Machine-learning estimates, not calculations

{"formula": "Pt3Si(110) [C2/m]/Ga2O3(01-12) [R-3c] interface", "xc": "ML-r2SCAN+rVV10", "remark": "this method failed a lab check: work of separation", "work of separation per unit area [J/m2]": 2.08}
{"formula": "P63/mmc Ti2AlN(0001) on Pm-3m Ni3Ge(100)", "xc": "ML-r2SCAN+rVV10", "work of separation per unit area [J/m2]": 6.27}
{"formula": "P63/mmc WB2(10-12) on Fm-3m Ag(100)", "xc": "ML-r2SCAN+rVV10", "work of separation per unit area [J/m2]": 2.6}
{"formula": "AlP(110) [F-43m]/CaNb2O6(100) [Pbcn] interface", "xc": "ML-r2SCAN+rVV10", "work of separation per unit area [J/m2]": 0.46}
{"formula": "P63/mmc TiSe(10-10) on P-31m Ta2N(11-2-1)", "xc": "ML-r2SCAN+rVV10", "work of separation per unit area [J/m2]": 2.23}
{"formula": "Ag4SiO4(101) [P42/n]/Ag2BaSnSe4(010) [I222] interface", "xc": "ML-r2SCAN+rVV10", "work of separation per unit area [J/m2]": 1.01}
{"formula": "rock salt-type HfN(001)/Pt3Sn(111) interface", "xc": "ML-r2SCAN+rVV10", "remark": "this method has passed no lab check, and failed one on pairs that react", "interface separation energy [J/m2]": 3.41}
{"formula": "P-31c Ti6O(0001) on P6222 NbGe2(0001)", "xc": "ML-r2SCAN+rVV10", "work of separation per unit area [J/m2]": 4.81}
{"formula": "P212121 BeO2H2(001) on R-3m RbLuO2(10-14)", "xc": "ML-r2SCAN+rVV10", "work of separation per unit area [J/m2]": 0.65}
{"formula": "rock salt-type MgO(110)/Sr(001) interface", "xc": "ML-r2SCAN+rVV10", "remark": "this method failed a lab check: a work of adhesion's change between two substrates", "interface separation energy [J/m2]": 1.46}
{"formula": "Ba3SnO(100) [Pm-3m]/ScGe(111) [Cmcm] interface", "xc": "ML-r2SCAN+rVV10", "work of separation per unit area [J/m2]": 1.36}
{"formula": "TbZn(111) [Pm-3m]/TiN(100) [Fm-3m] interface", "xc": "ML-r2SCAN+rVV10", "work of separation per unit area [J/m2]": 2}
{"formula": "HfN(100) [Fm-3m]/PtS(101) [P42/mmc] interface", "xc": "ML-r2SCAN+rVV10", "remark": "this method failed a lab check: work of separation", "work of separation per unit area [J/m2]": 2.66}
{"formula": "SiTe2(0001) [P-3m1]/Zr5Al3C(10-10) [P63/mcm] interface", "xc": "ML-r2SCAN+rVV10", "work of separation per unit area [J/m2]": 2.25}
{"formula": "Pd4Se(110) [P-421c]/TaO2(101) [P42/mnm] interface", "xc": "ML-r2SCAN+rVV10", "work of separation per unit area [J/m2]": 2.5}
{"formula": "YB12(111) [Fm-3m]/LiO(0001) [P63/mmc] interface", "xc": "ML-r2SCAN+rVV10", "remark": "this method failed a lab check: work of separation", "work of separation per unit area [J/m2]": 1.11}
{"formula": "C40-type VSi2(0001)/Co(0001) interface", "xc": "ML-r2SCAN+rVV10", "remark": "this method has passed no lab check, and failed one on pairs that react", "interface separation energy [J/m2]": 4.43}
{"formula": "orthorhombic perovskite-type LaGaO3(100)/Re(0001) interface", "xc": "ML-r2SCAN+rVV10", "remark": "this method failed a lab check: a work of adhesion's change between two substrates", "interface separation energy [J/m2]": 1.76}
{"formula": "P63/mmc Nb2AlC(0001) on Pm-3n Nb3Pt(110)", "xc": "ML-r2SCAN+rVV10", "work of separation per unit area [J/m2]": 5.08}
{"formula": "ThNi2(10-11) [P6/mmm]/Mo3Ge(110) [Pm-3n] interface", "xc": "ML-r2SCAN+rVV10", "work of separation per unit area [J/m2]": 3.89}
{"formula": "ZrGe2(010) [Cmcm]/DyH2(111) [Fm-3m] interface", "xc": "ML-r2SCAN+rVV10", "work of separation per unit area [J/m2]": 2.27}
{"formula": "Tl2PtCl6(111) [Fm-3m]/K3Sb(10-10) [P63/mmc] interface", "xc": "ML-r2SCAN+rVV10", "work of separation per unit area [J/m2]": 0.62}
{"formula": "Li(110) on NiSi(011) (MnP structure)", "xc": "ML-r2SCAN+rVV10", "remark": "this method has passed no lab check, and failed one on pairs that react", "interface separation energy [J/m2]": 2.6}
{"formula": "Gd2BiO2(001) [I4/mmm]/Pd3Te2(021) [Cmcm] interface", "xc": "ML-r2SCAN+rVV10", "work of separation per unit area [J/m2]": 2.44}